Estimated by a model fitted to DFT

ML-estimated r2SCAN+rVV10 gives fluorite-type PtIn₂(110) on top of hexagonal Ti₂AlC(0001) a work of separation W_sep of 3.3 J/m2.